glassy hafnium tantalum zirconium oxide (Ta/(Hf+Ta+Zr) = 0.15, Zr/(Hf+Ta+Zr) = 0.1) by ML-r2SCAN with HSE06's shift (remark: a learned potential made the glass; this method failed a lab check) => predicted Tauc band gap 5.03 eV
Ti22Ge6Mo19N33 [Immm, orthorhombic] by ML-r2SCAN => predicted band gap 0.00 eV
TaNbCrNO5 [P21/m, monoclinic] by ML-r2SCAN+U => high-frequency relative permittivity 6.22
CrIr2Al [P4/mmm], (001) surface by ML-r2SCAN => surface energy per unit area 2.67 J/m2
amorphous ZrO2/crystalline Ni3Pb interface, with 7 interfacial O atoms per nm² by ML-r2SCAN (remark: a learned potential made the glass; this method failed a lab check) => effective work function (EWF) 5.10 eV
C30H22N2 [P-1, triclinic] by ML-r2SCAN+rVV10 => hole effective mass 6.7 mₑ
Al0.6875Ga0.3125Sb/Al0.375Ga0.625Sb (substrate: InAs(001)) by ML-HSE06+SOC (remark: this method failed a lab check) => band offset CBM(Al0.375Ga0.625Sb) − CBM(Al0.6875Ga0.3125Sb) -0.09 eV
amorphous Si50Sc35Ta15 oxynitride with 21% N by ML-r2SCAN (remark: a learned potential made the glass) => form. energy -2.73 eV per atom
Fe3Si (111) [Fm-3m] on top of CaF2 (111) [Fm-3m] by ML-r2SCAN+rVV10 with HSE06 band edges (remark: this method failed a lab check) => electron injection barrier 2.58 eV
glassy SiYTaON (24.4 at.% Si, 7.5 at.% Y, 3.9 at.% Ta, 52.6 at.% O and 11.5 at.% N) by an ML model of a learned potential => ρ_mass 3.70 g/cm3
TaCr2–ZnO (10-10) interface by ML-r2SCAN => energy per unit interface area 0.30 J/m2
Ta(110) on CaWO4(112) (scheelite structure) by ML-r2SCAN+rVV10 with HSE06 band edges => electron injection barrier 1.12 eV